These calculated values have been blurred a little, so none is exact

approximate HSE06 gives the W_Hf-Si_Hf associate in monoclinic HfO2 (remark: some electrons of Si_Hf–W_Hf(-3) may be the host's own) an ε(2-/3-) − Ev of 5.36 eV.